Values estimated by a neural network (not first-principles results):

[ML-r²SCAN and r²SCAN+rVV10] orthorhombic TlZn5In3SeS9 (space group Pbam): electronic permittivity = 6.32
[ML-DFT-HSE06] monoclinic K2B2Se7 (space group C2/c), (010)-oriented surface, from the bulk band edges: ionization energy = 4.98 eV
[ML-r²SCAN+rVV10] aluminum(110)–α-In2Se3 monolayer (tetrahedral indium down) interface: unrelaxed work of separation = 0.71 J/m²
[ML-r²SCAN+rVV10 with HSE06 band edges] Pnnm RuP2(101) on Pnma Ca3SiO(100): valence offset (film less substrate) = -0.74 eV
[ML-r²SCAN+rVV10] amorphous La71Ti21Zr8 oxide (remark: a learned potential made the glass): density = 5.82 g/cm³
[ML-DFT-r2SCAN] monoclinic RhTeO3 (space group C2/m): energy of formation = -0.87 eV/atom
[ML-DFT-r2SCAN] hexagonal Ti (space group P63/mmc), Ga at infinite dilution: heat of solution from its element = -1.15 eV
[ML-r²SCAN+rVV10 with HSE06 band edges] Ti3AlC(110) [Pm-3m]/calcium oxide (100) [Fm-3m] (remark: this method failed a lab check): electron barrier = 0.90 eV
[ML-r²SCAN+U] monoclinic Mg3Ti3V8O22 (space group C2/m): hole mass = 10.6 m_e
[ML-r²SCAN+rVV10] Hg2CdZnSe4 (space group Pmn21), temperature: 300: mean lattice thermal conductivity with one isotope of each element at 300 K by the Boltzmann equation in r2SCAN = 0.63 W/(m K)
[ML-DFT-r2SCAN] tetragonal Nb12AgBi2Pd (space group I4/mmm): estimated band gap = 0.00 eV
[ML-r²SCAN+rVV10 with HSE06 band edges] niobium carbide (100)–α-In2Se3 monolayer (tetrahedral indium down) interface (remark: this method failed a lab check): electron barrier = 0.00 eV
[ML-r²SCAN+rVV10] aluminum(100)–hafnium diselenide monolayer interface: unrelaxed work of separation = 0.38 J/m²
[ML-DFT-r2SCAN] amorphous Si32H23N40P5 at 2.342 g/cm³ (remark: a learned potential made the glass): static dielectric constant = 6.51
[ML-r²SCAN+rVV10] trigonal Cd2InPS2 (space group P3m1): shear modulus = 21.5 GPa
[ML-DFT-HSE06] amorphous AsTeSe (atomic ratio As:Te:Se = 70:24:6) (remark: a learned potential made the glass): estimated gap without tail states = 1.51 eV
[an ML model of the study of adsorption in HSE06+D4 (starting from r²SCAN's structures)] hexagonal SmAuCo (space group P-62m), (11-21)-oriented surface: adsorption energy of H2O by HSE06+D4 = -0.95 eV
[ML-DFT-r2SCAN] tetragonal SrHfTiIr2 (space group I-4m2): estimated band gap = 0.00 eV
[ML-DFT-r2SCAN] tetragonal Fe5Y2Ni (space group P4mm): shear modulus = 40.4 GPa
[ML-r²SCAN+rVV10] monoclinic YBiBCO6 (space group P21/m): estimated band gap = 1.76 eV
[an ML model of a dielectric-dependent hybrid + SOC] junction between lanthanum scandate and yttrium indium oxide, coherently strained to (001)-oriented BaSn0.5Ti0.5O3 (remark: this method failed a lab check): electron barrier from the first layer into the second = -1.36 eV
[ML-r²SCAN+rVV10] monoclinic Cu2AlTe3 (space group Cc): estimated band gap = 0.00 eV
[ML-DFT-r2SCAN] amorphous YTiSi (atomic ratio Y:Ti:Si = 45:29:26) (remark: a learned potential made the glass): density = 4.34 g/cm³
[ML-DFT-r2SCAN] rhombohedral Mg2GaAl3 (space group R-3m): bulk modulus = 68 GPa